Predictions of a model fitted to DFT for real and hypothetical materials:

[ML-r2SCAN] orthorhombic ZrRhGa2 (space group #63): quasi-static Q_LSPR (−ε1/ε2) at 633 nm = 0.03